Values estimated by a neural network for real and hypothetical materials:

ML-DFT-HSE06 predicts that Zn8Se7Te (P-42m) has an estimated E$_{g}$ of 2.17 eV.

ML-r²SCAN+rVV10 predicts that the MoSi2-type OsAl$_{2}$(110)/M-NdNbO$_{4}$(010) interface (remark: this method failed a lab check) has an ideal work of separation (W$_{sep}$) of 1.11 J m-2.

ML-r²SCAN+rVV10 gives NaTbTe2 (R-3m) an E$_{form}$ of -1.58 eV atom⁻¹.

ML-HSE06+SOC predicts that the MgSSe (Se fraction 0.1875)/GaAs heterojunction, coherently strained to (001)-oriented Al$_{0.3125}$Ga$_{0.6875}$As (remark: this method failed a lab check) has a CBO (GaAs relative to MgS$_{0.8125}$Se$_{0.1875}$) of -0.49 eV.

an ML model of the study of a defect (r²SCAN, against HSE06's band edges) predicts that a germanium atom occupying a scandium lattice site in Nb$_{3}$Sc$_{11}$O$_{24}$ (P1, triclinic) (remark: further charges may be stable) has a mid-gap defect formation energy in the most favourable chemical-potential limit of -0.06 eV.

ML-HSE06+SOC predicts that the GaAsSb (Sb fraction 0.5)/In$_{0.4375}$Ga$_{0.5625}$As$_{0.5625}$Sb$_{0.4375}$ heterojunction, coherently strained to (110)-oriented InP (remark: this method failed a lab check) has a VBO (GaAs$_{0.5}$Sb$_{0.5}$ relative to In$_{0.4375}$Ga$_{0.5625}$As$_{0.5625}$Sb$_{0.4375}$) of -0.14 eV.

ML-DFT-r2SCAN gives amorphous SiO2/HfO2 with an oxide layer of 50% Gd and 50% Ce, at 10.9×10¹⁴ cations/cm² (remark: a learned potential made the glass; this method failed a lab check; the HfO2 is largely crystalline) a threshold voltage shift ΔV$_{th}$ of -0.473 V.

ML-r²SCAN+rVV10 with HSE06 band edges predicts that rhombohedral Bi$_{2}$Se$_{3}$(0001) covered by CsCl-type YbPd(111) (remark: this method failed a lab check) has a φ$_{Bn}$ of -0.70 eV.